Calculated results with some random noise added

{"formula": "monoclinic HfO2", "sg": "P21/c", "case": "complex of lutetium in place of one hafnium atom and substitutional zirconium on the hafnium sublattice", "xc": "approximate HSE06", "thermodynamic charge transition level (+1/0) from the valence band [eV]": 0.14}